Machine-learning estimates, not calculations

[surrogate r2SCAN+rVV10] tetragonal TiGa3(101)/W(110) [Pm-3n] junction: W_sep = 4.99 J/m²